Task: estimate the ML-r²SCAN+rVV10 result for a graphite contact to MoTe2 monolayer.
Answer: unrelaxed work of adhesion 0.33 J/m2

Q: What does ML-r²SCAN+rVV10 give for a NbS2 contact to α-In2Se3 monolayer (tetrahedral In down)?
A: The unrelaxed work of adhesion is 0.26 J/m2.